Neural-network predictions for known or invented materials

Crystal; System; Theory; Solution energy relative to the elemental solute [eV]
Nb; dilute solid solution of lead; ML-DFT-r2SCAN; -0.11